Surrogate-model predictions for possibly hypothetical materials (not simulated directly)

With ML-r2SCAN+U, we obtain for Co2GaF7 in P2_12_12 a hole effective mass mh* of 36 m₀.

Calculations on the interface of MgS0.375Se0.5625Te0.0625 with In0.4375Al0.5625As0.5P0.5 (substrate: InP(110)) with ML-HSE06 + spin-orbit coupling (remark: this method failed a lab check) yield a valence band offset (first layer relative to the second layer) of -1.31 eV.